Within ML-r²SCAN+rVV10, H8 N3 Na1 (C2221) is found to have a density of states effective mass for electrons of 0.49 m_e. Within ML-r²SCAN+U, Cs1 Gd1 Ni1 O3 (Cmcm) is found to have a density of states effective mass for electrons of 11.0 m_e. Within ML-r²SCAN+rVV10, Cs2 S4 U1 (I4/mmm) is found to have a density of states effective mass for electrons of 6.7 m_e. Within ML-r²SCAN+rVV10, VCdBiI (R-3m) is found to have a density of states effective mass for electrons of 1.53 m_e. Ba2 O15 Rh3 Sb3 Sr1 (C2/c) was studied in ML-r2SCAN meta-GGA, where its density of states effective mass for electrons equals 4.6 m_e. MgZn2HgS4 (Cmcm) was studied in ML-r²SCAN+rVV10, where its density of states effective mass for electrons equals 0.212 m_e. Bi1 K1 O6 Sr1 Te1 (P21) was studied in ML-r2SCAN meta-GGA, where its density of states effective mass for electrons equals 0.66 m_e. C13H10O3 (P-1) was studied in ML-r²SCAN+rVV10, where its density of states effective mass for electrons equals 6.5 m_e. Within ML-r²SCAN+rVV10, warwickite MgGaO(BO3) is found to have a density of states effective mass for electrons of 0.44 m_e. Within ML-r2SCAN meta-GGA, BaLa2CoO5 (I4/mcm) is found to have a density of states effective mass for electrons of 1.41 m_e. Within ML-r2SCAN meta-GGA, Ag6 Ge3 Mg1 S9 Se3 Zn2 (Cm) is found to have a density of states effective mass for electrons of 0.178 m_e. Within ML-r2SCAN meta-GGA, As4 Mg1 O16 Pb2 Sn2 Zn2 (P1) is found to have a density of states effective mass for electrons of 2.05 m_e. Within ML-r2SCAN meta-GGA, O16 S3 Se3 Ta4 (Pbam) is found to have a density of states effective mass for electrons of 2.66 m_e. RbNaSm2O4 (P63/mmc) was studied in ML-r2SCAN meta-GGA, where its density of states effective mass for electrons equals 1.11 m_e. CaBO2(OH) (P21/c) was studied in ML-r2SCAN meta-GGA, where its density of states effective mass for electrons equals 0.58 m_e. C2H5ScN2O2S (P21/c) was studied in ML-r²SCAN+rVV10, where its density of states effective mass for electrons equals 7.1 m_e. Cl4 Cs1 I1 U1 (C2/m) was studied in ML-r²SCAN+U, where its density of states effective mass for electrons equals 12.0 m_e. RbSbNbO5 (C2/c) was studied in ML-r²SCAN+U, where its density of states effective mass for electrons equals 2.26 m_e. HgMgO2 (Pmn21) was studied in ML-r²SCAN+rVV10, where its density of states effective mass for electrons equals 0.36 m_e. PdSeF6 (R-3) was studied in ML-r2SCAN meta-GGA, where its density of states effective mass for electrons equals 10.8 m_e. Al1 Au1 O3 (Pbcm) was studied in ML-r2SCAN meta-GGA, where its density of states effective mass for electrons equals 2.9 m_e. Cs4 La3 Np1 S8 (R-3m) was studied in ML-r²SCAN+rVV10, where its density of states effective mass for electrons equals 0.70 m_e. Within ML-r²SCAN+rVV10, Cl5 Li1 Rb1 Y1 (C2/c) is found to have a density of states effective mass for electrons of 2.9 m_e. Cs1 Fe2 S6 Sm1 Te4 (Imm2) was studied in ML-r²SCAN+rVV10, where its density of states effective mass for electrons equals 2.48 m_e. Na4Ni3CoO8 (C2/m) was studied in ML-r²SCAN+U, where its density of states effective mass for electrons equals 3.1 m_e. K3 Pt1 Rb1 Se6 Te1 (P1) was studied in ML-r²SCAN+rVV10, where its density of states effective mass for electrons equals 2.02 m_e. Within ML-r2SCAN meta-GGA, Cu4 O5 W1 (P42/mnm) is found to have a density of states effective mass for electrons of 1.62 m_e. KMg2BiTe (Pnma) was studied in ML-r²SCAN+rVV10, where its density of states effective mass for electrons equals 0.167 m_e. Ag1 Cu1 S3 Ti1 (Pnma) was studied in ML-r2SCAN meta-GGA, where its density of states effective mass for electrons equals 3.2 m_e. Within ML-r²SCAN+rVV10, Cs2Hg3Te2 (C2/m) is found to have a density of states effective mass for electrons of 0.53 m_e. Within ML-r²SCAN+U+rVV10, Co1 Cu1 Fe2 Ni2 O12 (P-1) is found to have a density of states effective mass for electrons of 6.2 m_e. Ir1 S3 Sb1 (Pnma) was studied in ML-r2SCAN meta-GGA, where its density of states effective mass for electrons equals 1.52 m_e.